Machine-learning estimates, not calculations

When cubic BeSe (110) on top of orthorhombic Sr₃GeO (100) is calculated with ML-predicted r2SCAN+rVV10, the separation work is 0.81 J m⁻².

When P6/mmm NbAu2(11-20) on Im-3m Mo(100) is calculated with ML-predicted r2SCAN+rVV10, the separation work is 4.16 J m⁻².

When hexagonal LaCu₂ (0001) on top of rhombohedral MgPSe₃ (0001) is calculated with ML-predicted r2SCAN+rVV10 (remark: this method failed a lab check: work of separation), the separation work is 1.92 J m⁻².

When tetragonal Zr₃Te (101) on top of tetragonal Pt₂Si (112) is calculated with ML-predicted r2SCAN+rVV10, the separation work is 3.3 J m⁻².